Machine-learning estimates, not calculations

Crystal  Symmetry  Case  Functional  Remark  Result
alpha-quartz silicon dioxide  P3$_{2}$21, No. 154  Cu$_{\mathrm{i}}$-Mg$_{\mathrm{Si}}$  ML-estimated HSE  shallow levels aren't counted  trap level E$_{t}$ − E$_{v}$ (2+/1+) 0.37 eV
HfSiO4  I41/amd  Sn on Si's site next to Y on Hf's site  ML-estimated HSE  shallow levels aren't counted  trap level E$_{t}$ − E$_{v}$ (1+/0) 0.11 eV
wurtzite gallium(III) nitride  P6$_{3}$mc, No. 186  S$_{\mathrm{N}}$-Ag$_{\mathrm{Ga}}$  ML-estimated HSE  shallow levels aren't counted  trap level E$_{t}$ − E$_{v}$ (0/1-) 1.15 eV
IGZO  P2/m, No. 10  Mn$_{\mathrm{i}}$-Mg$_{\mathrm{In}}$, atomically ordered alloy  ML-estimated HSE  shallow levels aren't counted  trap level E$_{t}$ − E$_{v}$ (2+/1+) 1.54 eV
theta-aluminium oxide  -  N$_{\mathrm{i}}$-C$_{\mathrm{Al}}$  estimated HSE  shallow levels aren't counted  trap level E$_{t}$ − E$_{v}$ (2+/0) 1.82 eV
4H-SiC  P63mc  Al on C's site next to B on C's site  ML-predicted HSE  shallow levels aren't counted  trap level E$_{t}$ − E$_{v}$ (1-/2-) 2.27 eV
rutile (titania)  -  Cr$_{\mathrm{i}}$-Se$_{\mathrm{O}}$  surrogate HSE  shallow levels aren't counted  trap level E$_{t}$ − E$_{v}$ (1+/0) 3.03 eV
monoclinic hafnium dioxide  P2$_{1}$/c, No. 14  H$_{\mathrm{i}}$-Re$_{\mathrm{Hf}}$  ML-estimated HSE  shallow levels aren't counted  trap level E$_{t}$ − E$_{v}$ (2-/3-) 5.53 eV